Si0.75Ge0.25/Al0.1875Ga0.8125As on GaSb(001) by ML-HSE06 + SOC (remark: this method failed a lab check) => CBO (Al0.1875Ga0.8125As − Si0.75Ge0.25) 0.39 eV
In0.6875Al0.3125As0.6875P0.3125–AlP heterointerface, strained to GaAs (001) by ML-HSE06 + SOC (remark: this method failed a lab check) => CBO (AlP − In0.6875Al0.3125As0.6875P0.3125) -0.28 eV
In0.0625Ga0.9375As0.125P0.875–GaP heterointerface, strained to InP (001) by ML-HSE06 + SOC (remark: this method failed a lab check) => CBO (GaP − In0.0625Ga0.9375As0.125P0.875) -0.07 eV
ZnSe0.8125Te0.1875/GaAs0.625P0.375 on GaP(110) by ML-HSE06 + SOC (remark: this method failed a lab check) => CBO (GaAs0.625P0.375 − ZnSe0.8125Te0.1875) 0.13 eV
GaAs0.25Sb0.75–Al0.0625Ga0.9375As0.625Sb0.375 heterointerface, strained to In0.05Ga0.95As (001) by ML-HSE06 + SOC (remark: this method failed a lab check) => CBO (Al0.0625Ga0.9375As0.625Sb0.375 − GaAs0.25Sb0.75) -0.07 eV
In0.3125Ga0.6875As–In0.375Ga0.625As heterointerface, strained to GaP (110) by ML-HSE06 + SOC (remark: this method failed a lab check) => CBO (In0.375Ga0.625As − In0.3125Ga0.6875As) -0.04 eV
GaAs0.8125P0.1875–In0.25Al0.1875Ga0.5625As0.125Sb0.875 heterointerface, strained to InP (001) by ML-HSE06 + SOC (remark: this method failed a lab check) => CBO (In0.25Al0.1875Ga0.5625As0.125Sb0.875 − GaAs0.8125P0.1875) 0.50 eV
Si0.5625Ge0.4375–Si0.125Ge0.875 heterointerface, strained to Si0.25Ge0.75 (001) by ML-HSE06 + SOC (remark: this method failed a lab check) => CBO (Si0.125Ge0.875 − Si0.5625Ge0.4375) 0.38 eV
InP0.6875Sb0.3125–In0.4375Ga0.5625Sb heterointerface, strained to GaSb (001) by ML-HSE06 + SOC (remark: this method failed a lab check) => CBO (In0.4375Ga0.5625Sb − InP0.6875Sb0.3125) 0.39 eV
In0.875Ga0.125As–Al0.4375Ga0.5625As heterointerface, strained to GaSb (110) by ML-HSE06 + SOC (remark: this method failed a lab check) => CBO (Al0.4375Ga0.5625As − In0.875Ga0.125As) 0.41 eV
InAs0.6875P0.3125/In0.75Al0.25As0.9375Sb0.0625 on InP(001) by ML-HSE06 + SOC (remark: this method failed a lab check) => CBO (In0.75Al0.25As0.9375Sb0.0625 − InAs0.6875P0.3125) 0.19 eV
In0.25Al0.75N–Al0.4375Ga0.5625N heterointerface, strained to Al0.75Ga0.25N (10−10) by ML-HSE06 + SOC (remark: this method failed a lab check) => CBO (Al0.4375Ga0.5625N − In0.25Al0.75N) 0.52 eV
AlAs/Zn0.5625Cd0.4375S0.8125Te0.1875 on GaAs(001) by ML-HSE06 + SOC (remark: this method failed a lab check) => CBO (Zn0.5625Cd0.4375S0.8125Te0.1875 − AlAs) -0.49 eV
CdTe/Al0.1875Ga0.8125Sb on CdTe(001) by ML-HSE06 + SOC (remark: this method failed a lab check) => CBO (Al0.1875Ga0.8125Sb − CdTe) -0.24 eV
GaAs0.625P0.375–GaAs0.9375Sb0.0625 heterointerface, strained to GaAs (001) by ML-HSE06 + SOC (remark: this method failed a lab check) => CBO (GaAs0.9375Sb0.0625 − GaAs0.625P0.375) -0.26 eV
Si0.875Sn0.125–Si0.03125Ge0.96875 heterointerface, strained to Si0.5Ge0.5 (001) by ML-HSE06 + SOC (remark: this method failed a lab check) => CBO (Si0.03125Ge0.96875 − Si0.875Sn0.125) 0.41 eV
Si0.875Ge0.125–Si0.125Ge0.875 heterointerface, strained to Si0.75Ge0.25 (001) by ML-HSE06 + SOC (remark: this method failed a lab check) => CBO (Si0.125Ge0.875 − Si0.875Ge0.125) 0.39 eV
In0.0625Al0.9375P–GaAs0.3125P0.5Sb0.1875 heterointerface, strained to GaAs (001) by ML-HSE06 + SOC (remark: this method failed a lab check) => CBO (GaAs0.3125P0.5Sb0.1875 − In0.0625Al0.9375P) 0.56 eV
In0.3125Al0.6875As0.6875P0.3125–AlAs0.1875P0.8125 heterointerface, strained to GaAs (001) by ML-HSE06 + SOC (remark: this method failed a lab check) => CBO (AlAs0.1875P0.8125 − In0.3125Al0.6875As0.6875P0.3125) -0.43 eV
Al0.625Ga0.375P/Hg0.5Zn0.5S0.3125Se0.6875 on GaP(001) by ML-HSE06 + SOC (remark: this method failed a lab check) => CBO (Hg0.5Zn0.5S0.3125Se0.6875 − Al0.625Ga0.375P) -0.79 eV
Al0.3125Ga0.6875As–Al0.125Ga0.875As heterointerface, strained to GaAs (001) by ML-HSE06 + SOC (remark: this method failed a lab check) => CBO (Al0.125Ga0.875As − Al0.3125Ga0.6875As) -0.17 eV
In0.3125Ga0.6875P–Al0.6875Ga0.3125As heterointerface, strained to GaAs (110) by ML-HSE06 + SOC (remark: this method failed a lab check) => CBO (Al0.6875Ga0.3125As − In0.3125Ga0.6875P) 0.07 eV
In0.1875Ga0.8125As–In0.9375Ga0.0625As heterointerface, strained to Al0.75Ga0.25P (110) by ML-HSE06 + SOC (remark: this method failed a lab check) => CBO (In0.9375Ga0.0625As − In0.1875Ga0.8125As) -0.62 eV
In0.9375Ga0.0625As0.25P0.75–In0.25Ga0.75As heterointerface, strained to InP (001) by ML-HSE06 + SOC (remark: this method failed a lab check) => CBO (In0.25Ga0.75As − In0.9375Ga0.0625As0.25P0.75) -0.13 eV
In0.4375Al0.5625As0.75Sb0.25–In0.3125Al0.6875As0.75Sb0.25 heterointerface, strained to Zn0.6875Cd0.3125Se (001) by ML-HSE06 + SOC (remark: this method failed a lab check) => CBO (In0.3125Al0.6875As0.75Sb0.25 − In0.4375Al0.5625As0.75Sb0.25) 0.15 eV
In0.375Al0.625As–Hg0.3125Zn0.6875Se heterointerface, strained to GaAs (110) by ML-HSE06 + SOC (remark: this method failed a lab check) => CBO (Hg0.3125Zn0.6875Se − In0.375Al0.625As) -0.67 eV
GaAs0.375Sb0.625/In0.75Al0.25P on GaAs(110) by ML-HSE06 + SOC (remark: this method failed a lab check) => CBO (In0.75Al0.25P − GaAs0.375Sb0.625) 0.15 eV
Si0.09375Ge0.90625–GaP0.6875Sb0.3125 heterointerface, strained to Cd0.4375Mg0.5625S0.9375Se0.0625 (110) by ML-HSE06 + SOC (remark: this method failed a lab check) => CBO (GaP0.6875Sb0.3125 − Si0.09375Ge0.90625) 0.40 eV
Zn0.75Mg0.25Se/GaP0.875Sb0.125 on GaAs(001) by ML-HSE06 + SOC (remark: this method failed a lab check) => CBO (GaP0.875Sb0.125 − Zn0.75Mg0.25Se) 0.01 eV
Cd0.4375Mg0.5625S0.9375Se0.0625–Si heterointerface, strained to Ge (001) by ML-HSE06 + SOC (remark: this method failed a lab check) => CBO (Si − Cd0.4375Mg0.5625S0.9375Se0.0625) -0.46 eV
In0.75Al0.1875Ga0.0625Sb–InSb heterointerface, strained to CdTe (001) by ML-HSE06 + SOC (remark: this method failed a lab check) => CBO (InSb − In0.75Al0.1875Ga0.0625Sb) -0.18 eV
Al0.0625Ga0.9375Sb–AlAs0.1875P0.8125 heterointerface, strained to AlAs0.125P0.875 (001) by ML-HSE06 + SOC (remark: this method failed a lab check) => CBO (AlAs0.1875P0.8125 − Al0.0625Ga0.9375Sb) -0.12 eV